triclinic Sr3Ge2As4 (P-1), Ge self-interstitial by ML-r2SCAN+rVV10 with HSE06 band edges (remark: further charges may be stable) -> charge-state transition level (+/0) referenced to the VBM 0.73 eV